# Values estimated by a neural network for possibly hypothetical materials (not calculations)

[ML-r2SCAN+U+rVV10] orthorhombic strontium copper oxide (SrCu3O4) in Cmmm, orthorhombic: compression modulus = 99 GPa
[ML-HSE] cubic iron platinum oxide (Fe2Pt2O7) in Fd-3m, cubic: ε∞ = 7.3
[ML-r2SCAN+rVV10] monoclinic cesium vanadium sulfide (CsVS3) in P2_1, monoclinic: predicted E_gap = 0.8 eV
[ML-r2SCAN+rVV10 with HSE06 band edges] Ru (11-20)/1L GaSe junction (remark: this method failed a lab check): n-type Schottky barrier height = 1.0 eV
[ML-r2SCAN+rVV10] orthorhombic CH3N5OZn in Pbcm, orthorhombic: hole effective mass = 4 m0
[ML-r²SCAN] monoclinic aluminum rhodium oxide (Al3RhO6) in Pc, monoclinic: hole effective mass = 6 m0
[ML-r2SCAN with HSE06 band edges] trigonal K3DySb2O6 in P-3m1, trigonal, H(i), optimal growth conditions for forming the defect (remark: further charges may be stable): formation energy ΔEf with the Fermi level at the center of the bandgap = 1.2 eV
[ML-r2SCAN+rVV10] ZrSiTe/1L BiOI junction: unrelaxed work of separation W_sep = 0.2 J m-2
[ML-r2SCAN+U] trigonal nickel aluminum oxide (Ni6Al2O9) in P-31m, trigonal: compression modulus = 203 GPa
[ML-r²SCAN] amorphous Ni54Pt32P14 (remark: a learned potential made the glass; the modulus is about 15% above a fully relaxed glass's): Young's modulus = 109 GPa
[ML-r2SCAN+rVV10] interface between Pb (111) and ZrO2-terminated BaZrO3 (001) (remark: this method failed a lab check): interface separation energy = 0.5 J m-2
[ML-r²SCAN] hexagonal lutetium hafnium boride (LuHfB4) in P6/mmm, hexagonal, (11-26) facet: specific surface energy = 2.9 J m-2
[ML-r2SCAN+rVV10 with HSE06 band edges] As (01-12)/1L HfS2 junction (remark: this method failed a lab check): n-type Schottky barrier height = 0.3 eV
[ML-r2SCAN+rVV10] triclinic ZnB3O3(OH)5·5H2O in P-1, triclinic, (001) facet: ionization potential = 6.5 eV
[ML-r²SCAN] a-In0.17Ge0.12Se0.71 (remark: a learned potential made the glass): ε(0) = 13
[ML-r²SCAN] TiSnO4 in P4/nnc, at 300 K: phonon thermal conductivity of the isotopically pure crystal = 10 W m⁻¹ K⁻¹